Surrogate-model predictions

compound & method & remark & work of separation [J/m²] \\
\hline
R-3m Bi(01-12) on I41md NbAs(101) & estimated r²SCAN+rVV10 & - & 1.6 \\
tetragonal CuAl₂(211)/ilmenite-type CaSnO₃(0001) & estimated r²SCAN+rVV10 & this method failed a lab check: work of separation & 0.9 \\
Cmcm NiB(111) on I4/mcm Co2B(101) & estimated r²SCAN+rVV10 & - & 5.3 \\
film of In(101) on Fe2P-type Pd₂Si(112̄1) & estimated r²SCAN+rVV10 & this method has passed no lab check, and failed one on pairs that react & 1.8 \\
cubic PdCu₃(100)/cubic PbSe(110) & estimated r²SCAN+rVV10 & this method failed a lab check: work of separation & 1.5 \\
CsCl-type HoRh(111)/hexagonal CrSb(0001) & estimated r²SCAN+rVV10 & - & 3.1 \\
hexagonal MnTe(101̄0)/tetragonal Pr₂O₂Te(101) & estimated r²SCAN+rVV10 & - & 0.4 \\
orthorhombic HfSi(210)/cubic YZn(100) & estimated r²SCAN+rVV10 & - & 2.5 \\
cubic Si(100)/rhombohedral RbLuS₂(101̄1) & estimated r²SCAN+rVV10 & - & 1 \\
cubic CuCl(110)/cubic NaCl(100) & estimated r²SCAN+rVV10 & - & 0.2 \\
monoclinic Ir₄Si₅(001)/orthorhombic MoP₂(010) & estimated r²SCAN+rVV10 & - & 2.3 \\
Cmcm TaB(010) on Imma Ca3GeO(121) & estimated r²SCAN+rVV10 & this method failed a lab check: work of separation & 1.6 \\
tetragonal CoPt(101)/orthorhombic Pd₃Te₂(010) & estimated r²SCAN+rVV10 & - & 2.2 \\
cubic ZrMo₂(100)/cubic V₃Sn(100) & estimated r²SCAN+rVV10 & - & 4.7 \\
tetragonal Cu₂ZnGeSe₄(101)/trigonal CaMg₂N₂(101̄1) & estimated r²SCAN+rVV10 & - & 0.8 \\
Fm-3m Au(100) on Pnma HfSi(210) & estimated r²SCAN+rVV10 & - & 2.7 \\